Predictions of a model fitted to DFT for possibly hypothetical materials

We ran ML-r2SCAN+rVV10 on I-4 Cu2ZnSnSe4(100) on P-4m2 AlInP2(001) [zincblende (100)] (remark: this method failed a lab check) and found that its work of separation is 0.71 J/m².

When 70.1SiO₂-27.3Y₂O₃-2.6Al₂O₃ glass (mol%) is calculated with ML-DFT (r2SCAN) (remark: a learned potential made the glass), the formation energy is -3.31 eV/atom.

We ran ML-DFT (r2SCAN) on a dilute Pt solute in Nb (space group Im-3m) and found that its heat of solution from its element is -1.91 eV.

When YSc2Zn6Au10 (space group Imm2) is calculated with ML-DFT-PBEsol, the estimated band gap is 0.00 eV.

When a Ho₂AlSi₂(001) slab (space group Immm) is calculated with ML-DFT (r2SCAN), the work function is 2.45 eV.

When Ta₂Ti₃Mn₃RuO₁₈ (space group Pm) (300 K) is calculated with ML-r2SCAN+U, the isotopically pure lattice thermal conductivity is 4.5 W/(m K).

We ran ML-DFT (r2SCAN) on La₃YHf₁₈Ag₂Pt₁₆ (space group R3) and found that its bulk modulus is 141 GPa.

We ran ML-DFT (r2SCAN) on an IrCu₂Pt₇(103) slab (space group P4/mnc) and found that its work function is 5.40 eV.

We ran ML-r2SCAN+rVV10 on NaLaUS₄ (space group Imma) and found that its mean electron mass is 6.0 electron masses.

We ran ML-DFT (r2SCAN) on 83.7Ga₂O₃-8.7P₂O₅-7.7HfO₂ glass (mol%) (remark: a learned potential made the glass) and found that its static dielectric constant is 10.5.

When BaAlAsO5 (space group P3121) is calculated with ML-DFT (r2SCAN), the mean lattice thermal conductivity with one isotope of each element at 300 K by the Boltzmann equation in r2SCAN is 2.18 W/(m K).

When Cs2PaSe3 (space group Cmcm) (at 300 K) is calculated with ML-DFT (r2SCAN), the isotopically pure lattice thermal conductivity is 0.81 W/(m K).